Estimates from a network trained on simulations for known or invented materials.

| compound | theory | interface energy [J m-2] |
|---|---|---|
| c-BN (001) contacted by ZrNi | ML-r2SCAN | 2.94 |
| InAlAs2 (001) contacted by CuGa2 | ML-r2SCAN | 0.61 |
| diamond (111) contacted by VZn3 | ML-r2SCAN | 3.27 |
| H-terminated diamond (111) contacted by NbZn3 | ML-r2SCAN | 0.48 |
| ZnO (10-10) contacted by Ir2P | ML-r2SCAN | 1.06 |
| Cd2SeTe (001) contacted by Bi | ML-r2SCAN | 0.50 |
| LaIr5 on Cd2SeTe(001) | ML-r2SCAN | -0.56 |
| ZnS (001) contacted by Au5Sn | ML-r2SCAN | 0.51 |
| Ga2AsSb (110) contacted by ReSi | ML-r2SCAN | 1.42 |
| Si (001) contacted by NiB, with interfacial Ag | ML-r2SCAN | 0.76 |
| AlAs (001) contacted by ZrGa2 | ML-r2SCAN | 0.77 |
| CdTe (001) contacted by VPd2 | ML-r2SCAN | 0.60 |
| Si (001) contacted by LaOs2 | ML-r2SCAN | -0.71 |
| Ga2AsSb (110) contacted by TaC | ML-r2SCAN | 1.32 |
| BeTe (110) contacted by Zr2Ag | ML-r2SCAN | -0.04 |
| diamond (001) contacted by Re2P | ML-r2SCAN | 4.13 |
| Ge (111) contacted by RhPb2 | ML-r2SCAN | 0.33 |
| AlP (001) contacted by Zr2Ni | ML-r2SCAN | -0.31 |
| 6H-SiC (000-1) contacted by NbRh3 | ML-r2SCAN | 0.84 |
| Li on ZnO(0001) | ML-r2SCAN | -6.66 |
| InAlAs2 (110) contacted by LaGa2 | ML-r2SCAN | 0.03 |
| AlGaN2 (10-10) contacted by V4As3 | ML-r2SCAN | 1.98 |
| TiRe on InAlP2(001) | ML-r2SCAN | 0.05 |
| WRh3 on Si(001), with segregated Sb | ML-r2SCAN | -0.43 |